Surrogate-model predictions

Fd-3m LiGa(111) on Pm-3m LaMg(111); ML-r²SCAN+rVV10; interface separation energy 1.46 J m⁻²